Machine-learning estimates, not calculations

hexagonal GaN, complex of one Te atom in place of a host N atom and the W_Ga substitutional defect at nearest-neighbour separation / estimated HSE06 (remark: shallow levels aren't counted) / thermodynamic +2/+1 level above the valence band: 2.14 eV